Neural-network predictions for materials that may not exist (not first-principles results).

ML-r²SCAN+rVV10 run on amorphous Ga0.46Si0.45Zn0.09O1.68 (remark: a learned potential made the glass) finished: density = 3.60 g/cm³
ML-r²SCAN+rVV10 run on amorphous Bi73Ca21Zr6 oxide (remark: a learned potential made the glass) finished: density = 7.23 g/cm³
ML-r²SCAN+rVV10 run on amorphous In68Y32 oxide (remark: a learned potential made the glass) finished: density = 6.31 g/cm³
ML-r²SCAN+rVV10 run on amorphous Si30In29Ga26Sn15 oxide (remark: a learned potential made the glass) finished: density = 5.00 g/cm³
ML-r²SCAN+rVV10 run on amorphous W0.5Ge0.33S0.17 (remark: a learned potential made the glass) finished: density = 11.86 g/cm³
ML-r²SCAN+rVV10 run on amorphous Zr0.57W0.31Sr0.12O2.19 (remark: a learned potential made the glass) finished: density = 5.67 g/cm³
ML-r²SCAN+rVV10 run on amorphous Te0.63Sb0.27P0.1 (remark: a learned potential made the glass) finished: density = 5.64 g/cm³
ML-r²SCAN+rVV10 run on amorphous In0.55Zn0.31Al0.09Ga0.05O1.35 (remark: a learned potential made the glass) finished: density = 6.17 g/cm³
ML-r²SCAN+rVV10 run on amorphous silicon magnesium boron oxynitride (Si0.88Mg0.08B0.04O0.286N1.076) (remark: a learned potential made the glass) finished: density = 2.91 g/cm³
ML-r²SCAN+rVV10 run on amorphous Sc0.72Zn0.28O1.36 (remark: a learned potential made the glass) finished: density = 4.29 g/cm³
ML-r2SCAN run on amorphous Ca0.66Mo0.27Y0.07 (remark: a learned potential made the glass) finished: density = 2.72 g/cm³
ML-r²SCAN+rVV10 run on amorphous Si0.54Zn0.46O1.54 (remark: a learned potential made the glass) finished: density = 3.43 g/cm³
ML-r²SCAN+rVV10 run on amorphous Ta0.58Si0.29Te0.13O2.29 (remark: a learned potential made the glass) finished: density = 5.76 g/cm³
ML-r²SCAN+rVV10 run on amorphous Si0.59P0.21Zr0.2O2.1 (remark: a learned potential made the glass) finished: density = 2.78 g/cm³
ML-r²SCAN+rVV10 run on amorphous Te0.46Ta0.3Se0.24 (remark: a learned potential made the glass) finished: density = 7.28 g/cm³
ML-r²SCAN+rVV10 run on amorphous SiO₂–B₂O₃–Al₂O₃ (60.1 mol% SiO₂, 21 mol% B₂O₃, 18.9 mol% Al₂O₃) (remark: a learned potential made the glass) finished: density = 2.23 g/cm³
ML-r²SCAN+rVV10 run on amorphous Te0.62Sb0.16Zr0.11S0.11 (remark: a learned potential made the glass) finished: density = 5.45 g/cm³
ML-r²SCAN+rVV10 run on amorphous silicon lanthanum oxynitride (Si0.75La0.25O1.058N0.545) (remark: a learned potential made the glass) finished: density = 3.82 g/cm³
ML-r²SCAN+rVV10 run on amorphous Zr0.49La0.29Sc0.22O1.75 (remark: a learned potential made the glass) finished: density = 5.45 g/cm³
ML-r²SCAN+rVV10 run on amorphous Se0.46Te0.31Si0.17S0.06 (remark: a learned potential made the glass) finished: density = 4.22 g/cm³
ML-r²SCAN+rVV10 run on amorphous Ta0.41La0.34Hf0.25O2.04 (remark: a learned potential made the glass) finished: density = 7.74 g/cm³
ML-r²SCAN+rVV10 run on amorphous B0.42Ta0.31Zr0.27O1.94 (remark: a learned potential made the glass) finished: density = 5.14 g/cm³
ML-r²SCAN+rVV10 run on amorphous Hf79Y15Sc6 oxide (remark: a learned potential made the glass) finished: density = 8.62 g/cm³
ML-r²SCAN+rVV10 run on amorphous Si0.54W0.28Zr0.18O2.28 (remark: a learned potential made the glass) finished: density = 3.78 g/cm³
ML-r²SCAN+rVV10 run on amorphous Nb77K23 oxide (remark: a learned potential made the glass) finished: density = 4.00 g/cm³
ML-r²SCAN+rVV10 run on amorphous In92Ti8 oxynitride with 22% N (remark: a learned potential made the glass) finished: density = 6.66 g/cm³
ML-r²SCAN+rVV10 run on amorphous silicon germanium oxynitride (Si0.53Ge0.47O1.31N0.46) (remark: a learned potential made the glass) finished: density = 3.29 g/cm³
ML-r²SCAN+rVV10 run on amorphous Te0.58Se0.39Ga0.03 (remark: a learned potential made the glass) finished: density = 5.27 g/cm³
ML-r²SCAN+rVV10 run on amorphous Mg0.73Hf0.27 (remark: a learned potential made the glass) finished: density = 4.82 g/cm³
ML-r²SCAN+rVV10 run on amorphous Si65Ta35 oxide (remark: a learned potential made the glass) finished: density = 4.12 g/cm³
ML-r²SCAN+rVV10 run on amorphous As10Ge6Te57Se27 (remark: a learned potential made the glass) finished: density = 5.21 g/cm³
ML-r²SCAN+rVV10 run on amorphous S0.47Se0.41Sb0.12 (remark: a learned potential made the glass) finished: density = 3.54 g/cm³